- CdZnO2 (space group R-3m, rhombohedral): ML-HSEsol static permittivity 22.9
- Zn4ZrMgS5O2 (space group Cmc2_1, orthorhombic): ML-r²SCAN static permittivity 11.2
- AlSb3P6O24 (space group R3, rhombohedral): ML-r2SCAN+U and HSE06 static permittivity 6.34
- Ga4Sr3O9 (space group P-1, triclinic): ML-r²SCAN static permittivity 9.4
- InAgTeS (space group Cc, monoclinic): ML-r2SCAN and r2SCAN+rVV10 static permittivity 11.3
- InCs3I4 (space group Im-3m, cubic): ML-r2SCAN and r2SCAN+rVV10 static permittivity 10.3
- K3ScAl2O6 (space group P-3m1, trigonal): ML-r2SCAN0 static permittivity 8.7
- C6H4BO2Br (space group C2/c, monoclinic): ML-r2SCAN+D4 static permittivity 3.76
- MgZr2Sb2AsIr3 (space group P2_13, cubic): ML-r²SCAN static permittivity 26.3
- Sn3O4 (space group P4_2/mbc, tetragonal): ML-r²SCAN static permittivity 12.4
- BiBaRbO4 (space group I4mm, tetragonal): ML-r²SCAN static permittivity 16.1
- HgO2 (space group Cccm): ML-r2SCAN, with HSE06's ε∞ static permittivity 8.0